Machine-learning estimates for possibly hypothetical materials:

When crystalline Ir3Au/amorphous HfSiO4 is calculated with ML-r2SCAN (remark: a learned potential made the glass), the unrelaxed interfacial separation energy per unit area is 0.7 J/m².